ML estimates for possibly hypothetical materials (not first-principles results).

Formula & Symmetry & System & Theory & Remark & Result \\
\hline
Al0.875Ga0.125As0.5P0.5–GaAsP (P content 37.5%) heterointerface, pseudomorphic on GaP(001) & - & - & ML-HSE06 + SOC & this method failed a lab check & conduction band offset (GaAs0.625P0.375 relative to Al0.875Ga0.125As0.5P0.5) 0.5 eV \\
Ti0.34Te0.33Pb0.18Bi0.15O1.75 glass & - & - & ML-r2SCAN+rVV10 & a learned potential made the glass & density (d) 6.1 g cm⁻³ \\
amorphous Si74Mg17Ta9 oxide & - & - & ML-r2SCAN+rVV10 & a learned potential made the glass & density (d) 2.9 g cm⁻³ \\
AgPrSiSe4 & No. 4 & - & ML-r²SCAN & - & high-frequency dielectric constant ε_∞ (r2SCAN) 6.9 \\
K2MgCl3F & No. 71 & - & ML-r²SCAN & - & electron effective mass 0.4 m_0 \\
IrSb2 & No. 14 & (100) slab & ML-r²SCAN & - & r²SCAN adsorption energy of H -0.4 eV \\
I4/mcm Pt3Ge(112) on I4/mmm Ba4Sb2O(001) & - & - & ML-r2SCAN+rVV10 with HSE06 band edges & this method failed a lab check & n-SBH 0.5 eV \\
Co5Pt4 & I4/mmm & - & ML-r²SCAN & - & G 90 GPa \\